rhombohedral La2EuTi2O8 (#166) by ML-r2SCAN meta-GGA => estimated bandgap 0.07 eV
junction between PbZrxHf1−xO3 (x = 0.75) and SrZrxSn1−xO3 (x = 0.25), (001) orientation, at the in-plane lattice constant of BaTiO3 by an ML model of a dielectric-dependent hybrid + spin-orbit coupling (remark: this method failed a lab check) => CBM of SrZr0.25Sn0.75O3 relative to PbZr0.75Hf0.25O3 0.99 eV
orthorhombic Rb2HPO3 (#62) by ML-r2SCAN+U => estimated bandgap 5.63 eV
amorphous Si53Ti47 oxide by ML-r2SCAN+rVV10 (remark: a learned potential made the glass) => density ρ 2.81 g/cm3
orthorhombic AgAu2PS4 (#23) by ML-G0W0 with spin-orbit coupling => estimated bandgap 2.17 eV
cubic LaTe (100)/bcc W (110) stack by ML-r2SCAN+rVV10 (remark: this method failed a lab check) => work of separation W_sep 2.12 J/m^2
glassy aluminum silicon boron oxide (Si/(Al+Si+B) = 0.22, B/(Al+Si+B) = 0.08) by ML-r2SCAN+rVV10 (remark: a learned potential made the glass) => formation energy per atom (E_form) -3.09 eV/atom
In0.8125Ga0.1875As0.6875P0.3125/In0.6875Al0.3125As on In0.3125Ga0.6875Sb(001) by ML-HSE06 + spin-orbit coupling (remark: this method failed a lab check) => CBM of In0.6875Al0.3125As relative to In0.8125Ga0.1875As0.6875P0.3125 0.25 eV
monoclinic Rh2VTe6 (#12) by ML-HSE06 hybrid DFT => estimated bandgap 0.00 eV
fcc Al (111)/benitoite-type BaTiSi3O9 (11-20) contact by ML-r2SCAN+rVV10 with HSE06 band edges (remark: this method failed a lab check) => barrier height ΦBn 0.88 eV
monoclinic YTiNbO6 (#14) by ML-HSE06, on the structure from r2SCAN+U => ion-clamped dielectric constant 4.63
tetragonal Y3MgNi2 (#123) by ML-r2SCAN meta-GGA => shear modulus 30.1 GPa
orthorhombic ZrIrS (100) surface (#55) by ML-r2SCAN meta-GGA => r2SCAN-calculated adsorption energy E_ads for H2O -0.96 eV
monolayer MoSSe (Se side down) on Ir(110) by ML-r2SCAN+rVV10 with HSE06 band edges (remark: this method failed a lab check) => barrier height ΦBn 0.99 eV
Nb5Si3/SiGe (001) metal-semiconductor junction by ML-r2SCAN with HSE06 band edges (remark: this method failed a lab check) => barrier height ΦBn 0.58 eV
amorphous Al71Ge29 oxynitride with 28% N by ML-r2SCAN with HSE06's shift (remark: a learned potential made the glass; this method failed a lab check) => estimated Tauc-plot optical bandgap 4.14 eV
glassy hafnium aluminum niobium oxide (Al/(Hf+Al+Nb) = 0.34, Nb/(Hf+Al+Nb) = 0.2) by ML-r2SCAN+rVV10 (remark: a learned potential made the glass) => formation energy per atom (E_form) -3.39 eV/atom
monolayer WSi2N4 on Pb(111) by ML-r2SCAN+rVV10 => unrelaxed interfacial cleavage energy 0.31 J/m^2
hexagonal V2Al5C5 (0001) surface (#194) by ML-DFT (PBEsol) => electron work function 3.35 eV
rock-salt GdSb (100)/Sr2PtO4 (001) [I4/mmm] contact by ML-r2SCAN+rVV10 with HSE06 band edges (remark: this method failed a lab check; 4f levels left out) => barrier height ΦBn 0.33 eV
Cs8Ge16Bi40Sb7Au (R3m) by ML-r2SCAN+rVV10 => incompressibility 26.2 GPa
monoclinic RbAgTiO3 (#15) by ML-r2SCAN meta-GGA (remark: without LO-TO splitting) => highest Γ-point phonon frequency 787 cm⁻¹
junction between In0.5625Ga0.4375As0.125Sb0.875 and InxAl1−xSb (x = 0.25), (110) orientation, at the in-plane lattice constant of AlSb by ML-HSE06 + spin-orbit coupling (remark: this method failed a lab check) => VBM of In0.5625Ga0.4375As0.125Sb0.875 relative to In0.25Al0.75Sb 0.32 eV
Ho2O3 in contact with GaN by ML-r2SCAN with hybrid band edges (remark: a learned potential made the glass; this method failed a lab check; 4f levels left out) => conduction band discontinuity (Ho2O3 relative to GaN) 1.23 eV
hexagonal PtLa2Al6 (#191) by ML-r2SCAN meta-GGA => ħω_p 3.57 eV
rock-salt NiO (100)/rock-salt TbAs (100) stack by ML-r2SCAN+rVV10 (remark: this method failed a lab check) => work of separation W_sep 1.25 J/m^2
cubic AlTe (#225) by ML-r2SCAN meta-GGA => ρ(300 K) 21.2 μΩ cm
glassy Te-W-Se-As (30 at.% W, 19 at.% Se and 18 at.% As, balance Te) by ML-r2SCAN with HSE06's shift (remark: a learned potential made the glass; this method failed a lab check) => estimated Tauc-plot optical bandgap 1.41 eV
TiNiRhLa (F-43m) by ML-r2SCAN meta-GGA => ħω_p 4.07 eV
glassy As-Ge (28 at.% Ge, balance As) by ML-r2SCAN meta-GGA (remark: a learned potential made the glass) => total dielectric constant (electronic + ionic) 17.2
Mg2Y on BAs(110) by ML-r2SCAN with HSE06 band edges (remark: this method failed a lab check) => barrier height ΦBn 1.46 eV
ZrN (100)/WSe2 monolayer by ML-r2SCAN+rVV10 => unrelaxed interfacial cleavage energy 0.96 J/m^2